Machine-learning estimates, not calculations

{"formula": "Ta₅N₆ (0001) (P6₃/mcm)/NaNO₃ (0001) (R3̄c)", "xc": "surrogate r2SCAN+rVV10", "remark": "this method failed a lab check: work of separation", "work per unit area to separate the interface into two free surfaces [J/m^2]": 3.02}
{"formula": "Zr₂InN (0001) (P6₃/mmc)/Co₃O₄ (111) (Fd3̄m)", "xc": "surrogate r2SCAN+rVV10", "remark": "this method failed a lab check: work of separation", "work per unit area to separate the interface into two free surfaces [J/m^2]": 5.75}
{"formula": "B₁₃C₂ (0001) (R3̄m)/MgAl₂C₂ (0001) (P3̄m1)", "xc": "surrogate r2SCAN+rVV10", "remark": "this method failed a lab check: work of separation", "work per unit area to separate the interface into two free surfaces [J/m^2]": 2.97}
{"formula": "Cu₂GeTe₃ (101) (Imm2)/LaNi₂ (100) (Fd3̄m)", "xc": "surrogate r2SCAN+rVV10", "work per unit area to separate the interface into two free surfaces [J/m^2]": 2.46}
{"formula": "TaTe₄ (100) (P4/mcc)/PrH₂ (111) (Fm3̄m)", "xc": "surrogate r2SCAN+rVV10", "work per unit area to separate the interface into two free surfaces [J/m^2]": 1.16}
{"formula": "Pbcn FeAl3Si2(110) on P63/mmc Tl(0001)", "xc": "surrogate r2SCAN+rVV10", "work per unit area to separate the interface into two free surfaces [J/m^2]": 1.13}
{"formula": "Pt₂Si (101) (I4/mmm)/LaRh (010) (Cmcm)", "xc": "surrogate r2SCAN+rVV10", "work per unit area to separate the interface into two free surfaces [J/m^2]": 2.52}
{"formula": "Ag(001) on B-ended MoB2(0001) (rhombohedral MoB2 structure)", "xc": "surrogate r2SCAN+rVV10", "remark": "this method has passed no lab check, and failed one on pairs that react", "reversible work per unit area to separate the interface into two free surfaces [J/m^2]": 2.25}
{"formula": "Fm-3m ScB12(110) on I-43d Sc4C3(110)", "xc": "surrogate r2SCAN+rVV10", "remark": "this method failed a lab check: work of separation", "work per unit area to separate the interface into two free surfaces [J/m^2]": 3.86}
{"formula": "Ta₅N₆ (0001) (P6₃/mcm)/GeS (100) (Pnma)", "xc": "surrogate r2SCAN+rVV10", "remark": "this method failed a lab check: work of separation", "work per unit area to separate the interface into two free surfaces [J/m^2]": 2.07}
{"formula": "I41/amd Mo2N(001) on Fm-3m PbS(100)", "xc": "surrogate r2SCAN+rVV10", "remark": "this method failed a lab check: work of separation", "work per unit area to separate the interface into two free surfaces [J/m^2]": 1.54}
{"formula": "Na (100) (Im3̄m)/Co₂MnGa (110) (Fm3̄m)", "xc": "surrogate r2SCAN+rVV10", "work per unit area to separate the interface into two free surfaces [J/m^2]": 1.27}